Rough figures, taken from calculations and perturbed at random.

Approximate r2SCAN+rVV10 unrelaxed separation energy per unit area for monolayer PdSe2 on Cu(111) (remark: the sheet didn't stay whole): about 1.8 J/m2.
Entry for N on O's site next to Sn on In's site in bixbyite In2O3 (Ia-3): approximate DFT (r2SCAN) lowest obtained energy ΔE_min at 4.01 Å defect spacing and charge 0, measured from the closest-pair configuration = about 0.17 eV.
We report the approximate r2SCAN+rVV10 with HSE06 band edges barrier height for electrons going from NaLuS2 to Cs2PtC2 for trigonal Cs2PtC2(10-10) deposited on rhombohedral NaLuS2(10-11) as about 0.75 eV.
In the approximate r2SCAN+rVV10 with HSE06 band edges description of orthorhombic PbZrO3(001) deposited on rhombohedral BaTiO3(11-20), the barrier height for holes going from PbZrO3 to BaTiO3 is about 2.0 eV.
In approximate DFT (r2SCAN), the upper limit of the migration energy for three-dimensional diffusion associated with Li migration by the interstitial mechanism in SnO2 (P42/mnm, rutile, charge +1) is about 1.9 eV.
In the case of vacancy-assisted diffusion of substitutional W on Ru sites in hcp elemental ruthenium, the solute-vacancy binding energy (positive = attractive) from approximate DFT (r2SCAN) is 0.07 eV.
In the case of Ta migration by the vacancy mechanism in ZrN (Fm-3m, rock-salt, on Zr's site, paired with a vacancy of Zr), the Em (3D) from approximate DFT (r2SCAN) is 4.73 eV.
When B on Be's site next to Li on Be's site in wurtzite BeO (P63mc) (remark: some electrons of B_Be–Li_Be(-4) may be the host's own; B_Be–Li_Be(-4) may not be converged; B_Be–Li_Be(-6) can rearrange into a lower defect; some electrons of B_Be–Li_Be(-6) may be the host's own; B_Be–Li_Be(-6) may not be converged) is treated with approximate hybrid DFT (HSE06), the (4-/6-) defect level above the top of the valence band is about 9.53 eV.
The vacancy formation energy that approximate DFT (r2SCAN) assigns to vacancy-assisted diffusion of substitutional Al on Au sites in fcc gold is 0.37 eV.
The short answer is that the approximate hybrid DFT (HSE06) metastable (1+/0) defect level below the bottom of the conduction band for C on Al's site next to Hf on Al's site in alpha-Al2O3 (R-3c) (remark: C_Al–Hf_Al(0) has rearranged away from the named sites) is about 4.1 eV.
